Machine-learning estimates, not calculations

Crystal; Theory; Remark; Ideal work of separation [J m⁻²]
Pm3̄m AuZn(110) grown on P3̄m1 SrMg₂N₂(0001); ML-r2SCAN+rVV10; this method failed a lab check: work of separation; 1.5
P4mm BaTiO₃(110) grown on Pm3̄m Rb₃AuO(110); ML-r2SCAN+rVV10; -; 0.6
P4₂/ncm AuI(001) grown on I4̄2m Ag₂BaGeS₄(001); ML-r2SCAN+rVV10; -; 0.2
I4̄2d AgInSe₂(101) grown on Fm3̄m KCl(110); ML-r2SCAN+rVV10; -; 0.3
Pmmn Cu₃Sn(100) grown on R3̄m As(0001); ML-r2SCAN+rVV10; -; 0.9
NiAl(110) deposited on Hf-terminated HfB₂(0001); ML-r2SCAN+rVV10; this method has passed no lab check, and failed one on pairs that react; 4.2
P3̄m1 La₂O₂Se(011̄1) grown on F4̄3m BAs(110); ML-r2SCAN+rVV10; -; 0.8
I4/mmm ZrH₂(101) grown on C2/c Cu₆Sn₅(001); ML-r2SCAN+rVV10; -; 1.8
P4/nmm SrTiN2(001) on P31c Si3N4(10-10); ML-r2SCAN+rVV10; -; 2.3
Pm3̄m Sc₃InN(110) grown on I4/mcm CuAl₂(211); ML-r2SCAN+rVV10; -; 2.3
I4/mcm Ta2B(101) on P6/mmm VB2(10-12); ML-r2SCAN+rVV10; -; 4.8
P21/m TaSe3(001) on P-31m CaSb2O6(10-11); ML-r2SCAN+rVV10; this method failed a lab check: work of separation; 0.6
P4/mmm TiAl(110) grown on I4̄2d CuInSe₂(101); ML-r2SCAN+rVV10; this method failed a lab check: work of separation; 1.9
Pm3̄m PaIr₃(100) grown on Cmc2₁ Sr₂Nb₂O₇(010); ML-r2SCAN+rVV10; this method failed a lab check: work of separation; 1.6
Fm-3m NaCl(100) on I-42d CuPN2(110); ML-r2SCAN+rVV10; -; 0.4
CuZn(110) deposited on V₂O₅(001); ML-r2SCAN+rVV10; this method failed a lab check: a work of adhesion's change between two substrates; 1.1
F-43m GaAs(110) on F-43m YNiSb(110); ML-r2SCAN+rVV10; -; 1.4
P4/mmm FeNi(100) grown on R3̄m CuCrO₂(11̄02); ML-r2SCAN+rVV10; this method failed a lab check: work of separation; 1.6
P6₃/mmc SrIn₂P₂(0001) grown on Fm3̄m MgS(100); ML-r2SCAN+rVV10; -; 0.6
Fm3̄m Cu(111) grown on P2₁3 RhSi(111); ML-r2SCAN+rVV10; -; 3.3
Pnma MoGe2(001) on Fm-3m ZrO2(111); ML-r2SCAN+rVV10; this method failed a lab check: work of separation; 1.7
P6₃/mmc Ta₃AlC₂(0001) grown on Fd3̄m ZrW₂(110); ML-r2SCAN+rVV10; -; 4.9
Pm3̄m YMg(100) grown on Pm3̄m ScAl₃(110); ML-r2SCAN+rVV10; -; 2.3
P6₃/mmc Dy(0001) grown on Fm3̄m Rb₂TeCl₆(111); ML-r2SCAN+rVV10; this method failed a lab check: work of separation; 1.8
P6₃mc CdS(101̄0) grown on Pnma BaCu₂S₂(101); ML-r2SCAN+rVV10; -; 1.1
Fd3̄m YPt₂(111) grown on P6₃/mmc Sc₂O₂S(0001); ML-r2SCAN+rVV10; this method failed a lab check: work of separation; 1.2
C2/m CuAl(001) grown on Fd3̄m ZrW₂(100); ML-r2SCAN+rVV10; -; 4.1
Sn(100) deposited on MoO₃(100); ML-r2SCAN+rVV10; this method failed a lab check: a work of adhesion's change between two substrates; 0.6
Im-3m Li(100) on Pnma ZrPtGe(001); ML-r2SCAN+rVV10; -; 2.4
Ir(111) deposited on WO₃(001); ML-r2SCAN+rVV10; this method failed a lab check: a work of adhesion's change between two substrates; 0.7
P6/mmm LaCu2(10-10) on Pnma Ni2Ge(101); ML-r2SCAN+rVV10; -; 3.1
Pm3̄n Cr₃Si(100) grown on Fm3̄m NbN(100); ML-r2SCAN+rVV10; -; 4